Estimated by a model fitted to DFT

Within estimated HSE06, Ni_int carrying total charge 0 in ZnO (wurtzite) is found to have a rate-limiting migration barrier of 0.73 eV.